The following values are all machine-learning estimates of the named functional's results, rather than calculations or measurements. Some random noise has been added.

Density functional theory with ML-r2SCAN puts the segregation energy (negative when the best interface site is more stable than a site inside the semiconductor) for C at an interstitial site at the Si(111) face beneath a layer of Cu (remark: an idealized interface) at about -2.0 eV.
With exchange and correlation described by ML-r2SCAN, the segregation energy (negative when the best interface site is more stable than a site inside the semiconductor) for Zn at an interstitial site located at the Si(110)/V boundary (remark: an idealized interface) is -1.26 eV.
For the segregation energy per dopant atom of Sn substituting for Si at the interface that Si(111) forms with CuAl (remark: an idealized interface), ML-r2SCAN yields about -0.53 eV.
The bulk-to-interface transfer energy (dopant energy at the best interface site minus that in the semiconductor) for the Ti interstitial at the junction of Hf and Ge(001) (remark: an idealized interface), according to ML-r2SCAN, is -3.4 eV.
The predicted segregation energy per dopant atom for the PdGe/Si(111) heterointerface hosting substitutional S (remark: an idealized interface), using ML-r2SCAN, is -2.0 eV.
Note that the ML-r2SCAN dopant segregation energy (best interface site relative to the semiconductor interior, negative if the interface is preferred) for an extra Ta atom between lattice sites at the plane of contact between ScPd2Ga (relaxed from COD 1523491) and Si(001) (remark: an idealized interface) is -1.6 eV.
System: one Sb atom in place of a host Si atom at the buried interface of TiSb-covered Si(001) (remark: an idealized interface); functional: ML-r2SCAN; dopant segregation energy (best interface site relative to the semiconductor interior, negative if the interface is preferred): -0.92 eV.
If you need the solute segregation energy (energy with the dopant at its preferred interface site less that with it in the semiconductor) for As on the Si sublattice sitting between the PtSn (relaxed from COD 1539840) film and the Si(111) surface (remark: an idealized interface), ML-r2SCAN gives -0.59 eV.
Question: For Zn at a site normally held by Si placed at the Y2C-on-Si(001) interface (remark: an idealized interface), what is the bulk-to-interface segregation energy in ML-r2SCAN? Answer: -1.88 eV.
Method: ML-r2SCAN; property: segregation energy (best interface site versus semiconductor bulk, negative values favour pile-up); structure: the N-on-Si substitution at the interface of La (fcc) on SiGe(001) (remark: an idealized interface); value: -3.31 eV.
ML-r2SCAN puts the interfacial segregation energy (energy at the preferred interface site, taking the semiconductor interior as zero) for one Ta atom in an interstitial position at the junction of Co (hcp) and Si(001) (remark: an idealized interface) at -2.41 eV.
Estimated segregation energy per dopant atom for a single Mo interstitial at the interface that Si(001) forms with TiIr3 (relaxed from COD 1523588) (remark: an idealized interface) (ML-r2SCAN): -2.4 eV.
For reference, the ML-r2SCAN dopant segregation energy (best interface site relative to the semiconductor interior, negative if the interface is preferred) for an interstitial S atom at the Si(111) face beneath a layer of CrGe (remark: an idealized interface) is -2.88 eV.
Modelling one Al atom in place of a host Si atom at the interface of Si(001) with an overlayer of ZrW2 (remark: an idealized interface) with ML-r2SCAN, one finds that the dopant segregation energy (positive if the dopant prefers the semiconductor interior to every interface site) is -1.3 eV.
Density functional theory with ML-r2SCAN puts the best-site segregation energy for an interstitial C atom placed at the Yb-on-Si(111) interface (remark: an idealized interface) at -0.9 eV.
